Machine-learning estimates for possibly hypothetical materials (not first-principles results):

With ML-r2SCAN, we obtain for a neutral vacant Se site (Vac_Se) in Cs₄Ga₃FeSe₈ (space group P2₁/c) (Se-rich) a defect formation enthalpy ΔHf of 2.13 eV.
With ML-r²SCAN+rVV10, we obtain for C10H16MoN6 (space group P-1) an electron effective mass m* of 11.6 m0.
With ML-r2SCAN, we obtain for B₄SnS₇ (space group Pmn2₁) an estimated energy band gap of 2.51 eV.
With ML-r²SCAN+rVV10 with HSE06 band edges, we obtain for the I-42m NiSi₃P₄(101)/P6₃/mmc WSe₂(0001) interface a valence band offset Ev(NiSi₃P₄) − Ev(WSe₂) of -0.15 eV.
Calculations on a neutral Al vacancy in PrAu2Al2 (space group P4/nmm) (Al-rich) with ML-r2SCAN yield a defect formation enthalpy ΔHf of 1.81 eV.
Calculations on CuPbAgZn (space group P4mm) with ML-r2SCAN yield a Drude plasma energy ħΩ_p of 7.07 eV.
With ML-r2SCAN, we obtain for a-Si-Sc-Mg-O-N (cation ratio Si:Sc:Mg = 47:46:7, N/(N+O) = 0.4) (remark: a learned potential made the glass) a formation energy of -2.47 eV atom⁻¹.
With ML-r²SCAN+rVV10 with HSE06 band edges, we obtain for the P2₁/c La₂SiO₅(10-1)/I-42m Cu₂ZnGeSe₄(001) interface a valence band offset Ev(La₂SiO₅) − Ev(Cu₂ZnGeSe₄) of -2.71 eV.
Calculations on the (001) surface of C₁₆H₁₂O₅S (space group P-1) with ML-r²SCAN+rVV10 yield a VBM depth below vacuum of 5.49 eV.
With ML-r²SCAN+rVV10, we obtain for Zr2MoO7 (space group P4/mbm) a shear elastic modulus of 57 GPa.
Calculations on LaPt₂Ga (space group P6₃/mmc) with ML-r2SCAN yield a Drude plasma energy ħΩ_p of 4.86 eV.
Calculations on LiAl₅O₂N₄ (space group Pmc2₁) with ML-HSE06 yield an estimated energy band gap of 5.48 eV.
Calculations on Fm-3m Al(110)/R-3m RbLuSe₂(10-14) with ML-r²SCAN+rVV10 (remark: this method failed a lab check) yield a work per unit area to separate the interface into two free surfaces of 0.59 J m⁻².
Calculations on the (201) surface of Ta2ReGe2 (space group P4/mbm) with ML-RPBE yield a RPBE adsorption energy of H of -0.76 eV.
Calculations on C₁₀H₈Br₃N₂Sb (space group P-1) with ML-HSE06 yield an estimated energy band gap of 2.52 eV.
Calculations on the (0001) surface of LaPa₇O₁₉ (space group P-6c2) with ML-r2SCAN yield a VBM depth below vacuum of 6.59 eV.
Calculations on a-Ta₀.₅₄Si₀.₂₉Hf₀.₁₇Ox with ML-r2SCAN (remark: a learned potential made the glass) yield a static dielectric constant ε0 of 12.0.
Calculations on Ba₂Ni₆BAs (space group R-3m) with ML-r2SCAN yield a Drude plasma energy ħΩ_p of 2.06 eV.
With ML-r2SCAN, we obtain for SrMn₂Co₂Si₃ (space group Amm2) a bulk modulus K of 90 GPa.
Calculations on the interface of β-Al₀.₅In₀.₅GaO₃ with β-AlGaO₃ grown on β-AlGaO₃(010) with an ML model of a dielectric-dependent hybrid+SOC (remark: this method failed a lab check) yield a valence band offset Ev(β-Al₀.₅In₀.₅GaO₃) − Ev(β-AlGaO₃) of 0.32 eV.
With ML-r²SCAN+rVV10, we obtain for Pbam Y₄C₅(100)/P-3m1 HfS₂(0001) (remark: this method failed a lab check) a work per unit area to separate the interface into two free surfaces of 1.29 J m⁻².
With ML-r²SCAN and PBEsol, we obtain for BP4Au3Se4O12 (space group R3c) an optical permittivity ε_opt of 3.96.
Calculations on B and Ac on each other's sites in Ac₃BSe₆ (space group Cmc2₁) (charge: 0) with ML-r2SCAN yield a formation energy of a pair of neighbouring anti-site defects of 4.05 eV.
Calculations on a vacant P site (Vac_P) in SrCuP (space group P6₃/mmc) with ML-HSE06 (remark: further charges may be stable) yield a transition level ε(+1/0) measured from the VBM of 0.49 eV.